Surrogate-model predictions for known or invented materials.

Crystal, Space group, System, Method, Remark, Charge-state transition level (0/1-) referenced to the VBM [eV]
RbCuAl2Se4, I-42m, Cu vacancy, ML-r²SCAN with HSE06 band edges, further charges may be stable, 0.32
Ag2BeGeSe4, I-4, N on Se's site, ML-r²SCAN with HSE06 band edges, further charges may be stable, 0.11
Ca4 Ge1 N4, P21/c, Ge-on-N antisite defect (Ge_{N}), ML-HSE06, further charges may be stable, 1.72
Al4 Ge1 O4, P1, substitutional N impurity at the O site (N_{O}), ML-r²SCAN with HSE06 band edges, further charges may be stable, 0.82
Ge2 Mg1 O5, P-1, substitutional Cd impurity at the Mg site (Cd_{Mg}), ML-HSE06, further charges may be stable, 4.88
Ca1 Cu1 Se2 Te1 Y1, Cmcm, substitutional N impurity at the Te site (N_{Te}), ML-HSE06, further charges may be stable, 0.05
cubic MgO2, -, substitutional C impurity at the O site (C_{O}), ML-DD-RSH-CAM, further charges may be stable, 5.88
magnesium copper phosphide (MgCuP), Pnma, substitutional Li impurity at the Mg site (Li_{Mg}), ML-HSE06, further charges may be stable, 0.01
Ba1 Ca2 O9 Si3, P-1, substitutional Sr impurity at the Ba site (Sr_{Ba}), ML-r²SCAN with HSE06 band edges, further charges may be stable, 6.20
PdSeO4, C2/c, N on O's site, ML-HSE06, further charges may be stable, 2.34
F1 N1 Sr2, Fd-3m, substitutional O impurity at the N site (O_{N}), ML-r²SCAN with HSE06 band edges, further charges may be stable, 2.24
yttrium scandium nitride (Y5ScN6), C2/m, substitutional In impurity at the Sc site (In_{Sc}), ML-r²SCAN with HSE06 band edges, further charges may be stable, 1.49
aluminum antimonide (AlSb), P63mc, substitutional Zn impurity at the Al site (Zn_{Al}), ML-HSE06, further charges may be stable, 0.04
C2 N2 S2 Sr1, C2/c, substitutional Li impurity at the Sr site (Li_{Sr}), ML-HSE06, further charges may be stable, 0.75
C18H16N2O2, P-1, N vacancy, ML-r²SCAN with HSE06 band edges, further charges may be stable, 2.91
Ca1 O3 Si1, C2/c, substitutional N impurity at the O site (N_{O}), ML-HSE06, further charges may be stable, 2.23